Task: estimate the ML model of a learned potential result for a-Al14.3Y12.1Si11.3O62.3.
Answer: mass per unit volume 3.5 g/cm³

Q: What does ML-r²SCAN give for LaTaN2Te (space group P4mm)?
A: The electron effective mass m* is 0.4 m_e.

Q: What does ML-r²SCAN give for MgTiRuPt (space group F-43m)?
A: The predicted electronic band gap is 0.0 eV.

Q: What does ML-r²SCAN+U give for MgMnScO4 (space group P2/m)?
A: The enthalpy of formation is -3.0 eV per atom.

Task: estimate the ML-r²SCAN+rVV10 with HSE06 band edges result for P63/mmc WB2(0001) on Fm-3m SnTe(100) (remark: this method failed a lab check).
Answer: electron barrier height 0.3 eV

Task: estimate the ML-HSE06+SOC result for the interface of Si with Hg0.0625Zn0.9375S0.0625Se0.9375 (substrate: GaAs(110)) (remark: this method failed a lab check).
Answer: CBO (Hg0.0625Zn0.9375S0.0625Se0.9375 relative to Si) 0.2 eV

Task: estimate the ML-r²SCAN result for a dilute Ge solute in Cu (space group Im-3m).
Answer: solution energy relative to the elemental solute 0.1 eV

Task: estimate the ML-r²SCAN+rVV10 result for the PtTe2/1L BiOBr contact.
Answer: unrelaxed interfacial cleavage energy 0.2 J/m2

Q: What does ML-r²SCAN+rVV10 with HSE06 band edges give for TiRe(111) [Pm-3m] on top of TiO2(112) [I41/amd] (remark: this method failed a lab check)?
A: The electron barrier height is 0.3 eV.

Task: estimate the ML-r²SCAN+rVV10 with HSE06 band edges result for Cr incorporated on the Sb sublattice in Ag3SbSe4 (space group Pmn21) (in the growth that favours it most) (remark: further charges may be stable).
Answer: midgap formation energy 1.2 eV

Q: What does ML-r²SCAN give for amorphous SiO2/HfO2 with an oxide layer of 50% Ba and 50% Th (remark: a learned potential made the glass; this method failed a lab check; the HfO2 is largely crystalline)?
A: The threshold-voltage change (ΔVTH) is -0.94 V.

Q: What does ML-r²SCAN give for Ca3Ag4I10 (space group C2/m) (at 300 K)?
A: The lattice thermal conductivity κ_pure of isotopically pure material is 0.30 W/m-K.